Estimates, from a fitted model

# ML-estimated band gap [electron volts]; ML-estimated highest phonon frequency ω_max [wavenumbers]; ML-estimated enthalpy of formation [eV/atom]; ML-estimated modulus of elasticity [GPa]; ML-estimated θ_D [kelvin]
EuBaAsO is 0.71 340 -2.24 69 220
Cs₂SnI₅.₈Cl₀.₂ is 1.30 190 -1.09 12.9 99.0
CsTbNiTe3 is 0.58 200 -1.08 33.1 151
MgTe₀.₉₈Se₀.₀₂ is 3.49 270 -1.08 33.5 199
Si₁.₈Ge₁.₂Bi₃O₁₀.₅ is 3.65 1000 -2.01 109 352
MgS0.01Te0.99 is 3.54 270 -1.08 33.3 198
AgAl₀.₉₆Sc₀.₀₄O₂ [R-3m, #166] is 3.39 730 -2.26 171 461
Cs₃.₇₅K₀.₂₅HgS₄HO₀.₅ is 2.24 1200 -1.00 18.8 130
BaSO₂ is 3.45 880 -2.36 63 282
Zn1.5Ba0.5Mo3O8 is 1.49 830 -2.11 181 465
RhClO is 1.63 600 -0.87 68 261
YbGdO₃ is 4.27 610 -3.77 185 388
Zn₀.₉₈Fe₀.₀₂S [P6₃mc, #186] is 3.63 330 -1.04 85 341
Zr₀.₀₈Hf₀.₉₂O₂ [Fm-3m, #225] is 5.47 750 -3.89 281 478
Na₂SiSrTe₄ is 1.89 350 -0.98 27.2 166
FeCuTeF is 1.01 320 -0.95 48.6 198